formula	functional	remark	W<sub>sep</sub> [J/m^2]
NiAl(110) on LiTaO3(10−10) (lithium niobate structure)	ML-r2SCAN+rVV10	this method failed a lab check	1.04
CuAu(101)/Sr<sub>2</sub>TiO<sub>4</sub>(001)	ML-r2SCAN+rVV10	this method failed a lab check	0.92
Sr(001)/PbWO<sub>4</sub>(001)	ML-r2SCAN+rVV10	this method failed a lab check	1.46
NiAl(110)/Ta<sub>2</sub>C(01−12)	ML-r2SCAN+rVV10	this method failed a lab check	3.28
Mg(0001)/ZnWO<sub>4</sub>(010)	ML-r2SCAN+rVV10	this method failed a lab check	1.01
Ir(111) on CoSi2(110) (fluorite structure)	ML-r2SCAN+rVV10	this method failed a lab check	4.69
Pd(001)/B-terminated NbB<sub>2</sub>(0001)	ML-r2SCAN+rVV10	this method failed a lab check	4.29
Cu(001) on Hf-ended SrHfO3(101) (orthorhombic perovskite structure)	ML-r2SCAN+rVV10	this method failed a lab check	1.38
Pd(001)/YTaO<sub>4</sub>(−111)	ML-r2SCAN+rVV10	this method failed a lab check	1.12
Ag(001)/SrMoO<sub>4</sub>(112)	ML-r2SCAN+rVV10	this method failed a lab check	0.59
Al3Sc(111) on HfO2(111) (baddeleyite structure)	ML-r2SCAN+rVV10	this method failed a lab check	1.15
Pb(111)/MoO<sub>3</sub>(100)	ML-r2SCAN+rVV10	this method failed a lab check	0.58
Sn(100)/Sc<sub>2</sub>Si<sub>2</sub>O<sub>7</sub>(110)	ML-r2SCAN+rVV10	this method failed a lab check	0.39
Pt(111)/Si-terminated La<sub>2</sub>SiO<sub>5</sub>(010)	ML-r2SCAN+rVV10	this method failed a lab check	1.01
TiAl(101)/ZnGa<sub>2</sub>O<sub>4</sub>(001)	ML-r2SCAN+rVV10	this method failed a lab check	1.95
Pt<sub>3</sub>Sn(111)/baddeleyite-type ZrO<sub>2</sub>(001)	ML-r2SCAN+rVV10	this method failed a lab check	1.12
Ag(111) on Mo-ended MoB2(0001) (rhombohedral MoB2 structure)	ML-r2SCAN+rVV10	this method failed a lab check	3.09
In(101)/PbF<sub>2</sub>(111)	ML-r2SCAN+rVV10	this method failed a lab check	0.41
Au(111)/La<sub>2</sub>SiO<sub>5</sub>(−101)	ML-r2SCAN+rVV10	this method failed a lab check	0.73
CuPd(110)/Ga-terminated Ti<sub>2</sub>GaC(0001)	ML-r2SCAN+rVV10	this method failed a lab check	3.59
TiN(001)/AlF<sub>3</sub>(01−12)	ML-r2SCAN+rVV10	this method failed a lab check	0.59
Mo(110)/O-terminated PtCoO<sub>2</sub>(0001)	ML-r2SCAN+rVV10	this method failed a lab check	4.52
Ga(010)/NaTaO<sub>3</sub>(010)	ML-r2SCAN+rVV10	this method failed a lab check	0.58
Nb(110) on PtSi(210) (MnP structure)	ML-r2SCAN+rVV10	this method failed a lab check	3.73
W(110)/MoC(10−10)	ML-r2SCAN+rVV10	this method failed a lab check	6.05
Rh(001)/TiAl-terminated Ti<sub>3</sub>AlC(111)	ML-r2SCAN+rVV10	this method failed a lab check	6.29
Al(111) on MoC(10−10) (tungsten carbide structure)	ML-r2SCAN+rVV10	this method failed a lab check	3.57
Cu(001) on LiCl(001) (rock salt structure)	ML-r2SCAN+rVV10	this method failed a lab check	0.41
Mo(110) on NbB(010) (CrB structure)	ML-r2SCAN+rVV10	this method failed a lab check	4.85
K(110)/α-cristobalite-type SiO<sub>2</sub>(101)	ML-r2SCAN+rVV10	this method failed a lab check	0.22
Cu(001)/O-terminated PdCoO<sub>2</sub>(0001)	ML-r2SCAN+rVV10	this method failed a lab check	2.95
Ag(111)/WC-terminated W<sub>2</sub>C(110)	ML-r2SCAN+rVV10	this method failed a lab check	2.45